ML-r2SCAN+rVV10 gives BiCuTiO$_{4}$ (Pca2$_{1}$) a formation energy of -2.02 eV atom⁻¹.

ML-r2SCAN with HSE06 band edges predicts that the point defect N$_\text{i}$ in Sr$_{2}$Ge$_{5}$N$_{8}$ (Pmn2$_{1}$) (defect formation energy minimized over growth conditions) (remark: further charges may be stable) has a ΔH$_{f}$ (E$_{F}$ = E$_{VBM}$ + E$_{g}$/2) of 3.59 eV.

ML-DFT-r2SCAN predicts that LaAsO3 (P21/c) has a r2SCAN-calculated ε$_{inf}$ of 4.16.

ML-DFT-HSE06 predicts that Li2HfWO6 (Pc) has an estimated band gap E$_{g}$ of 4.48 eV.

ML-DFT-r2SCAN predicts that BaY$_{2}$ZnO$_{5}$ (I4/mcm) has a static relative permittivity of 22.2.

ML-r2SCAN with HSE06 band edges predicts that the point defect In$_\text{Bi}$ in Bi$_{25}$GaO$_{39}$ (P1) (defect formation energy minimized over growth conditions) (remark: further charges may be stable) has a ΔH$_{f}$ (E$_{F}$ = E$_{VBM}$ + E$_{g}$/2) of 0.66 eV.

ML-DFT-r2SCAN predicts that amorphous nickel-tantalum-aluminum-barium (55 at.% Ni, 24 at.% Ta, 14 at.% Al and 7 at.% Ba) (remark: a learned potential made the glass) has a gravimetric density of 9.63 g/cm^3.

ML-r2SCAN+rVV10 with HSE06 band edges gives indium (101)/bismite-structured bismuth oxide (010) an n-type Schottky barrier of 0.99 eV.